Ni₃Ir electrode on a-ZrO₂, with 7 O/nm² at the interface; ML-DFT (r2SCAN) (remark: a learned potential made the glass); ideal work of separation with unrelaxed surfaces 2.4 J m⁻²
crystalline ZrNbN2 on amorphous ZrO2; ML-DFT (r2SCAN) (remark: a learned potential made the glass); ideal work of separation with unrelaxed surfaces 2.4 J m⁻²
Hf3Si on amorphous ZrO2 with 2 O/nm² between them; ML-DFT (r2SCAN) (remark: a learned potential made the glass); ideal work of separation with unrelaxed surfaces 4.2 J m⁻²
NbRe on amorphous HfSiO4; ML-DFT (r2SCAN) (remark: a learned potential made the glass); ideal work of separation with unrelaxed surfaces 2.1 J m⁻²
Pt₃Be electrode on a-HfO₂; ML-DFT (r2SCAN) (remark: a learned potential made the glass); ideal work of separation with unrelaxed surfaces 2.1 J m⁻²
Lu₃Pt electrode on a-HfO₂; ML-DFT (r2SCAN) (remark: a learned potential made the glass); ideal work of separation with unrelaxed surfaces 3.8 J m⁻²
largely disordered La₃Co electrode on a-ZrO₂, with 2 O/nm² at the interface; ML-DFT (r2SCAN) (remark: a learned potential made the glass); ideal work of separation with unrelaxed surfaces 4.3 J m⁻²
TcZr on amorphous ZrO2; ML-DFT (r2SCAN) (remark: a learned potential made the glass); ideal work of separation with unrelaxed surfaces 3.8 J m⁻²
AlRe electrode on a-HfO₂; ML-DFT (r2SCAN) (remark: a learned potential made the glass); ideal work of separation with unrelaxed surfaces 2.4 J m⁻²
TiTc electrode on a-HfSiO₄; ML-DFT (r2SCAN) (remark: a learned potential made the glass); ideal work of separation with unrelaxed surfaces 2.3 J m⁻²
crystalline Zr₃ScC₄ electrode on a-HfSiO₄, with 2 O/nm² at the interface; ML-DFT (r2SCAN) (remark: a learned potential made the glass); ideal work of separation with unrelaxed surfaces 2.6 J m⁻²
Ni₃Mo electrode on a-SiO₂; ML-DFT (r2SCAN) (remark: a learned potential made the glass); ideal work of separation with unrelaxed surfaces 0.7 J m⁻²
crystalline Al₃Ag electrode on a-HfO₂, with 4.5 O/nm² at the interface; ML-DFT (r2SCAN) (remark: a learned potential made the glass); ideal work of separation with unrelaxed surfaces 3.2 J m⁻²
Ta3Au on amorphous SiO2; ML-DFT (r2SCAN) (remark: a learned potential made the glass); ideal work of separation with unrelaxed surfaces 1.2 J m⁻²
CoIn electrode on a-HfO₂; ML-DFT (r2SCAN) (remark: a learned potential made the glass); ideal work of separation with unrelaxed surfaces 0.5 J m⁻²
largely disordered Al₃Hf electrode on a-HfO₂; ML-DFT (r2SCAN) (remark: a learned potential made the glass); ideal work of separation with unrelaxed surfaces 2.3 J m⁻²
Zr₃La electrode on a-ZrO₂; ML-DFT (r2SCAN) (remark: a learned potential made the glass); ideal work of separation with unrelaxed surfaces 3.6 J m⁻²
AgV electrode on a-SiO₂; ML-DFT (r2SCAN) (remark: a learned potential made the glass); ideal work of separation with unrelaxed surfaces 0.3 J m⁻²
CoSb electrode on a-HfO₂, with 4.5 O/nm² at the interface; ML-DFT (r2SCAN) (remark: a learned potential made the glass); ideal work of separation with unrelaxed surfaces 1.8 J m⁻²
Mg₃W electrode on a-HfO₂; ML-DFT (r2SCAN) (remark: a learned potential made the glass); ideal work of separation with unrelaxed surfaces 2.0 J m⁻²
Cu₃Tc electrode on a-Al₂O₃; ML-DFT (r2SCAN) (remark: a learned potential made the glass); ideal work of separation with unrelaxed surfaces 1.1 J m⁻²
crystalline Ag₃Ti electrode on a-HfSiO₄; ML-DFT (r2SCAN) (remark: a learned potential made the glass); ideal work of separation with unrelaxed surfaces 1.4 J m⁻²
crystalline IrZn electrode on a-ZrO₂; ML-DFT (r2SCAN) (remark: a learned potential made the glass); ideal work of separation with unrelaxed surfaces 1.6 J m⁻²
crystalline Ti3Al on amorphous HfO2; ML-DFT (r2SCAN) (remark: a learned potential made the glass); ideal work of separation with unrelaxed surfaces 4.0 J m⁻²
Ta₃W electrode on a-HfO₂; ML-DFT (r2SCAN) (remark: a learned potential made the glass); ideal work of separation with unrelaxed surfaces 3.4 J m⁻²
crystalline PdRu electrode on a-Al₂O₃; ML-DFT (r2SCAN) (remark: a learned potential made the glass); ideal work of separation with unrelaxed surfaces 1.2 J m⁻²
Y₃Rh electrode on a-Al₂O₃; ML-DFT (r2SCAN) (remark: a learned potential made the glass); ideal work of separation with unrelaxed surfaces 3.4 J m⁻²
Ti3W on amorphous SiO2; ML-DFT (r2SCAN) (remark: a learned potential made the glass); ideal work of separation with unrelaxed surfaces 3.2 J m⁻²
crystalline HfWC₂ electrode on a-ZrO₂; ML-DFT (r2SCAN) (remark: a learned potential made the glass); ideal work of separation with unrelaxed surfaces 2.2 J m⁻²
Ru₃Os electrode on a-SiO₂; ML-DFT (r2SCAN) (remark: a learned potential made the glass); ideal work of separation with unrelaxed surfaces 0.9 J m⁻²
ScAg electrode on a-SiO₂; ML-DFT (r2SCAN) (remark: a learned potential made the glass); ideal work of separation with unrelaxed surfaces 2.3 J m⁻²
crystalline IrNb on amorphous HfO2 with 7 O/nm² between them; ML-DFT (r2SCAN) (remark: a learned potential made the glass); ideal work of separation with unrelaxed surfaces 3.6 J m⁻²